Surrogate-model predictions

With surrogate HSE06, we obtain for the nearest-neighbour configuration of Mn at an interstitial site and an interstitial H atom in 4H-SiC (remark: shallow levels aren't counted) a E(0/-1) − E_VBM of 3 eV.
Calculations on the 1NN complex of In on the Hf sublattice with P occupying one Hf site in monoclinic HfO2 (space group P21/c) with ML-predicted HSE06 (remark: shallow levels aren't counted) yield a 0/-2 level relative to the VBM of 4.27 eV.